Estimates for ideal, clean interfaces

Crystal  Theory  Remark  Result
tetragonal Mo2B(001) on a rhombohedral Bi(0001) substrate  surrogate r²SCAN+rVV10  -  work per unit area to separate the interface into two free surfaces 1.99 J m⁻²
orthorhombic SrSn(010) on a SiO2(101) (I-42d) substrate  surrogate r²SCAN+rVV10  this method failed a lab check: work of separation  work per unit area to separate the interface into two free surfaces 1.94 J m⁻²
hexagonal Ti2AlC(0001) on an orthorhombic Nb2B3(010) substrate  surrogate r²SCAN+rVV10  -  work per unit area to separate the interface into two free surfaces 3.93 J m⁻²
W(100) (Im-3m) on an orthorhombic Ag2SiO3(001) substrate  surrogate r²SCAN+rVV10  this method failed a lab check: work of separation  work per unit area to separate the interface into two free surfaces 3.3 J m⁻²
cubic Ir3Ge7(100) on a cubic Co2MnAl(100) substrate  surrogate r²SCAN+rVV10  -  work per unit area to separate the interface into two free surfaces 3.13 J m⁻²
I4/mmm TiAl3(112) on P4/nmm WO3(001)  surrogate r²SCAN+rVV10  this method failed a lab check: work of separation  work per unit area to separate the interface into two free surfaces 2.14 J m⁻²
tetragonal Nb3Si2(100) on a tetragonal In(101) substrate  surrogate r²SCAN+rVV10  -  work per unit area to separate the interface into two free surfaces 2.35 J m⁻²
trigonal NiTe2(0001) on a trigonal BaMg2P2(0001) substrate  surrogate r²SCAN+rVV10  this method failed a lab check: work of separation  work per unit area to separate the interface into two free surfaces 0.58 J m⁻²
Al(111) on B-ended MgB2(10−14) (aluminium diboride structure)  surrogate r²SCAN+rVV10  this method has passed no lab check, and failed one on pairs that react  reversible work per unit area to separate the interface into two free surfaces 1.66 J m⁻²
P63/mmc ZrNi3(10-10) on P63/mmc Cd(10-10)  surrogate r²SCAN+rVV10  -  work per unit area to separate the interface into two free surfaces 2.81 J m⁻²
TiAl(101) on an OsO2(110) substrate  surrogate r²SCAN+rVV10  this method has passed no lab check, and failed one on pairs that react  reversible work per unit area to separate the interface into two free surfaces 4.18 J m⁻²
Fm-3m NiSi2(110) on Pmmn Cu3Sn(100)  surrogate r²SCAN+rVV10  -  work per unit area to separate the interface into two free surfaces 2.15 J m⁻²